Within ML-HSE06 hybrid DFT, Se on In's site in MnIn2Co2Ni4B2Se12 (C2) (remark: further charges may be stable) is found to have a transition level above valence band (+1/0) of 0.40 eV.

Within ML-r2SCAN+rVV10, monolayer phosphorene on Rh(111) is found to have a unrelaxed work of separation of 3.84 J/m².

Within ML-r2SCAN meta-GGA, the LaGaOS2(010) surface (Pca21, orthorhombic) is found to have a surface energy of 0.49 J/m2.

Vanadium-site silicon in AgVO3·H2O (Pnma, orthorhombic) was studied in ML-r2SCAN+rVV10 with HSE06 band edges (remark: further charges may be stable), where its transition level above valence band (0/-1) equals 1.26 eV.

TaN(11-20) [P-6m2] on NiO(100) was studied in ML-r2SCAN+rVV10 with HSE06 band edges (remark: this method failed a lab check), where its electron barrier equals 2.30 eV.

Si–Zr–O–N glass (19.8 at.% Si, 16.2 at.% Zr, 48 at.% O and 16 at.% N) was studied in ML-r2SCAN meta-GGA (remark: a learned potential made the glass), where its static dielectric constant equals 12.4.

Hf–Ti–Zr–O glass (14 at.% Hf, 13.7 at.% Ti, 5.7 at.% Zr and 66.7 at.% O) was studied in ML-r2SCAN with HSE06's shift (remark: a learned potential made the glass; this method failed a lab check), where its predicted Tauc gap equals 4.26 eV.

Cu3Sn(100) on SrBiO3(10-1) was studied in ML-r2SCAN+rVV10 with HSE06 band edges (remark: this method failed a lab check), where its electron barrier equals 0.11 eV.

Within ML-DD-r2SCANH with spin-orbit coupling, VBi6Sb2Te12 (R-3m, rhombohedral) is found to have a predicted band gap of 0.47 eV.

Within ML-r2SCAN with hybrid band edges, an a-ScYO3 gate dielectric on GaAs (remark: a learned potential made the glass; this method failed a lab check) is found to have an electron barrier of 1.94 eV.

ZnNi2S3 (zinc nickel sulfide) (P1, triclinic) was studied in ML-r2SCAN meta-GGA, where its electron effective mass equals 1.25 m_e.

Within ML-r2SCAN+rVV10, Al3Sc(111) on HfSi(111) (FeB structure) (remark: this method failed a lab check) is found to have a work of separation of 2.52 J/m².

The (111) surface of CaTaO4 (P21/c) was studied in ML-r2SCAN meta-GGA, where its ionization potential equals 6.24 eV.

Within ML-r2SCAN with HSE06 band edges, vanadium-site niobium in TlVO(SO4)2 (P212121, orthorhombic) (under the most favorable growth conditions for the defect) (remark: further charges may be stable) is found to have a formation energy with Fermi level in mid gap of 0.85 eV.

C7H8OS2 (P-1, triclinic) (temperature: 300 K) was studied in ML-r2SCAN meta-GGA, where its isotopically pure lattice thermal conductivity equals 1.66 W/(m K).

CuPd(110) on ZnTiO3(0001) (ilmenite structure) was studied in ML-r2SCAN+rVV10 with HSE06 band edges, where its electron barrier equals 2.31 eV.

Within ML-HSE06 hybrid DFT, a (131) slab of AcWO4 (actinium tungsten oxide) (C2/c, monoclinic) (from the bulk band edges) is found to have an ionization potential of 4.34 eV.

the Be5Au/GaP(100) contact was studied in ML-r2SCAN meta-GGA, where its interface energy equals 0.95 J/m².

Within ML-r2SCAN meta-GGA, Zr3Zn4 intermetallic (Immm, orthorhombic) is found to have a bulk modulus of 109 GPa.

CoV2O6 (cobalt vanadium oxide) (C2/c, monoclinic) was studied in ML-r2SCAN meta-GGA, where its hole mass equals 9.2 m_e.

a BaTi0.25Hf0.75O3/SrHf0.75Zr0.25O3 heterostructure on BaSnO3(001) was studied in an ML model of a dielectric-dependent hybrid + spin-orbit coupling (remark: this method failed a lab check), where its hole barrier from the first layer into the second equals 0.33 eV.

Nb(110) covered by Sc5Si3(10-10) was studied in ML-r2SCAN+rVV10 (remark: this method failed a lab check), where its work of separation equals 3.53 J/m².

Va_Ge migration in Ta2Ge3 (tantalum germanide) (I4/mmm, tetragonal) (path: the easiest) was studied in ML-r2SCAN on a learned potential's paths, where its migration barrier equals 0.46 eV.

Within ML-r2SCAN+rVV10, AlZnAs2 (C2/m) is found to have a bulk modulus of 57 GPa.